Estimated by a model fitted to DFT

ML-predicted HSE06 run on Si2N2O [Cmc21], La on Si's site next to S on O's site finished: fixed-charge binding energy for La_Si(-1) + S_O(0) → La_Si–S_O(-1) = 0.51 eV
ML-estimated HSE06 run on monoclinic HfO2 [P21/c], V_O-Fe_i complex finished: binding energy (positive if they attract) (v_O(+2) + Fe_i(+2) → v_O–Fe_i(+4)) = -0.33 eV
ML-predicted HSE06 run on wurtzite GaN, interstitial Cl next to interstitial Li finished: binding energy, neutral complex from neutral partners = 1.55 eV
ML-estimated HSE06 run on MgO [Fm-3m], Sn on the Mg sublattice as a nearest neighbour of a single Ti atom replacing Mg finished: charge-neutral pair binding energy = 0.37 eV
ML-estimated HSE06 run on zinc-blende CdTe, one P atom in place of a host Te atom and Al substituting for Cd side by side finished: binding energy (positive if they attract) (Fermi level at the conduction band's bottom) = 0.56 eV
ML-predicted HSE06 run on diamond cubic Si [Fd-3m], complex of Cr at a site normally held by Si and an interstitial F atom at nearest-neighbour separation finished: binding energy (attraction positive) for Cr_Si(+1) + F_i(-1) → Cr_Si–F_i(0) = 1.15 eV
surrogate HSE06 run on germanium, nearest-neighbor pair of N in place of one Ge atom and Au replacing a Ge atom finished: pair binding energy for a Fermi level at the conduction band's bottom = 0.91 eV
ML-predicted HSE06 run on bixbyite In2O3, one Zn atom in place of a host In atom immediately neighbouring a single S atom replacing O finished: complex binding energy, S_O(+4) + Zn_In(-1) → S_O–Zn_In(+3) = 2.93 eV
estimated HSE06 run on zinc-blende InP [F-43m], substitutional Se on the P sublattice next to an extra, interstitial Na atom finished: binding energy evaluated at mid-gap = -0.39 eV
surrogate HSE06 run on monoclinic ZrO2 [P21/c], one Na atom in place of a host Zr atom next to Ag occupying one Zr site finished: binding energy of the neutral pair = 1.56 eV
ML-HSE06 run on SiGe, ordered as zinc blende (the real alloy is random), V_Si defect and one Sn atom in place of a host Si atom on neighbouring sites finished: fixed-charge binding energy for Sn_Si(0) + v_Si(-3) → Sn_Si–v_Si(-3) = 0.25 eV
ML-estimated HSE06 run on Hf0.5Zr0.5O2 in hafnia's polar orthorhombic form, with Hf and Zr in alternate (001) planes, P-on-Zr substitution in the first coordination shell of substitutional C on the O site finished: complex binding energy for total charge +3 = 2.62 eV
ML-estimated HSE06 run on anatase (TiO2), As_O-Mo_Ti complex finished: binding energy with the Fermi level at the host's own trapped hole's level = -2.75 eV
ML-estimated HSE06 run on alpha-quartz GeO2 [P3121], complex of a F_O substitution and a Sr_Ge substitution finished: association energy for F_O(+1) + Sr_Ge(-1) → F_O–Sr_Ge(0) = 2.51 eV
surrogate HSE06 run on wurtzite BeO, one La atom in place of a host Be atom adjacent to one H atom in an interstitial position finished: E_B (neutral) = 5.16 eV
ML-estimated HSE06 run on zinc-blende AlAs, first-neighbour pair formed by the Fe_i defect and one B atom in place of a host Al atom finished: binding energy (positive if they attract) (between neutral defects) = 0.17 eV